Estimates for ideal, clean interfaces

| formula | method | remark | work of separation W_sep [J/m2] |
|---|---|---|---|
| Fd-3m SrPd2(110) on P6/mmm ZrB2(10-11) | estimated r2SCAN+rVV10 | - | 2.83 |
| P4mm PbTiO3(100) with an Im-3m Cr(110) overlayer | estimated r2SCAN+rVV10 | this method failed a lab check: work of separation | 2.28 |
| Pmmn Cu3Al(001) with a Pm-3m Ni3Si(110) overlayer | estimated r2SCAN+rVV10 | - | 4.19 |
| F-43m InAs(110) with a C2/m BaBiO3(111) overlayer | estimated r2SCAN+rVV10 | - | 1.44 |
| Immm Ti3B4(001) on Fddd BaAu2P4(001) | estimated r2SCAN+rVV10 | this method failed a lab check: work of separation | 2.69 |
| Aem2 Bi2TeO5(100) with an I4/mmm TiAl3(001) overlayer | estimated r2SCAN+rVV10 | this method failed a lab check: work of separation | 2.62 |
| P63/mmc Ta4AlC3(0001) on F-43m VFeSb(110) | estimated r2SCAN+rVV10 | this method failed a lab check: work of separation | 4.11 |
| Ibam SiS2(010) with a Pnma IrSi(011) overlayer | estimated r2SCAN+rVV10 | this method failed a lab check: work of separation | 0.31 |